Machine-learning estimates, not calculations

monoclinic hafnia (P21/c), Sc–Ta defect pair (Sc_Hf–Ta_Hf) / ML-estimated HSE06 (remark: shallow levels aren't counted) / transition level ε(+/0) measured from the VBM: 0.34 eV
wurtzite beryllium oxide, P–Cu defect pair (P_Be–Cu_i) / ML-HSE06 (remark: shallow levels aren't counted) / transition level ε(2+/0) measured down from the CBM: 4.29 eV
4H-silicon carbide, Bi–vacancy pair moving on the Si sublattice, q=0 / ML-estimated HSE06 / migration barrier: 5.59 eV
m-zirconium dioxide, Li–vacancy defect pair (Li_Zr–V_Zr) / ML-predicted HSE06 (remark: shallow levels aren't counted) / transition level ε(-/3-) measured from the VBM: 1.88 eV
Al2O3 (C2/m), Ru migration by the interstitial mechanism, θ-phase, charge +2 / ML-estimated HSE06 / migration barrier: 1.42 eV
diamond cubic Si (Fd-3m), interstitial Fe next to interstitial vanadium (V, which isn't a vacancy) / ML-predicted HSE06 (remark: shallow levels aren't counted) / transition level ε(2+/+) measured from the VBM: 0.31 eV
beta-Ga2O3 (C2/m), P on O's site next to Sn on Ga's site / estimated HSE06 / binding energy Eb (P_O⁻ + Sn_Ga⁺ ⇌ (P_O–Sn_Ga)⁰, isolated defects minus complex): 0.66 eV